hexagonal MgO (space group P6₃mc, hexagonal), (112̄0) slab, from the bulk band edges
functional: ML-r2SCAN
valence band maximum below the vacuum level: 5.97 eV

hexagonal Cd₄TeS₃ (space group P6₃/m, hexagonal), (101̄2) slab, from the bulk band edges
functional: ML-HSE06
valence band maximum below the vacuum level: 6.14 eV

orthorhombic GeS (space group P2₁2₁2₁, orthorhombic), (010) slab, from the bulk band edges
functional: ML-r2SCAN+rVV10
valence band maximum below the vacuum level: 5.28 eV

trigonal Lu₂O₂(CN₂) (space group P3̄m1, trigonal), (0001) slab, from the bulk band edges
functional: ML-r2SCAN
valence band maximum below the vacuum level: 6.27 eV

rhombohedral MgSc₇F₁₂ (space group R3̄, rhombohedral), (101̄1) slab, from the bulk band edges
functional: ML-r2SCAN+rVV10
valence band maximum below the vacuum level: 3.57 eV

InAl3As4 (space group P-43m), (100) surface, from the bulk band edges
functional: ML-HSE06
valence band maximum below the vacuum level: 5.56 eV

cubic CsMnF₃ (space group Pm3̄m, cubic), (100) slab, from the bulk band edges
functional: ML-r2SCAN+U
valence band maximum below the vacuum level: 4.73 eV

cubic Cu₂O (space group Pn3̄m, cubic), (111) slab, from the bulk band edges
functional: ML-HSE06
valence band maximum below the vacuum level: 5.55 eV

cubic SrSe (space group Fm3̄m, cubic), (110) slab, from the bulk band edges
functional: ML-HSE06
valence band maximum below the vacuum level: 5.09 eV

BaCuOF (space group P4/nmm), (100) surface, from the bulk band edges
functional: ML-r2SCAN
valence band maximum below the vacuum level: 2.74 eV

rhombohedral MgSnO₃ (space group R3̄, rhombohedral), (112̄0) slab, from the bulk band edges
functional: ML-r2SCAN
valence band maximum below the vacuum level: 8.06 eV

monoclinic Zr₈WMo₁₅O₆₄ (space group Cm, monoclinic), (111̄) slab, from the bulk band edges
functional: ML-r2SCAN
valence band maximum below the vacuum level: 8.82 eV

monoclinic Mg(NO₃)₂·2H₂O (space group P2₁/c, monoclinic), (100) slab, from the bulk band edges
functional: ML-r2SCAN
valence band maximum below the vacuum level: 7.78 eV

triclinic SiZrF₆ (space group P1̄, triclinic), (100) slab, from the bulk band edges
functional: ML-HSE06
valence band maximum below the vacuum level: 7.20 eV

monoclinic Cd₃H₂₉C₂₁S₁₂NO₉ (space group C2/c, monoclinic), (001) slab, from the bulk band edges
functional: ML-r2SCAN+rVV10
valence band maximum below the vacuum level: 5.93 eV

Sb2O5 (space group C2/c), (100) surface, from the bulk band edges
functional: ML-HSE06
valence band maximum below the vacuum level: 9.01 eV

orthorhombic CsNpO₂(CO₃) (space group Pmn2₁, orthorhombic), (010) slab, from the bulk band edges
functional: ML-r2SCAN
valence band maximum below the vacuum level: 4.15 eV

monoclinic Li₂HfSe₃ (space group C2/m, monoclinic), (001) slab, from the bulk band edges
functional: ML-r2SCAN+rVV10
valence band maximum below the vacuum level: 4.25 eV

K2SnH6 (space group Fm-3m), (110) surface, from the bulk band edges
functional: ML-HSE06
valence band maximum below the vacuum level: 5.55 eV

triclinic LuTi₂O₆ (space group P1̄, triclinic), (011) slab, from the bulk band edges
functional: ML-r2SCAN+U
valence band maximum below the vacuum level: 7.50 eV

monoclinic NiNb₃O₈ (space group P2₁/c, monoclinic), (102̄) slab, from the bulk band edges
functional: ML-r2SCAN
valence band maximum below the vacuum level: 4.63 eV

GeS2 (space group Fddd), (101) surface, from the bulk band edges
functional: ML-r2SCAN
valence band maximum below the vacuum level: 6.66 eV

cubic NiZnCoF₆ (space group F4̄3m, cubic), (100) slab, from the bulk band edges
functional: ML-r2SCAN+U
valence band maximum below the vacuum level: 7.62 eV

orthorhombic Sr₂CaF₆ (space group Cmce, orthorhombic), (311) slab, from the bulk band edges
functional: ML-r2SCAN
valence band maximum below the vacuum level: 8.29 eV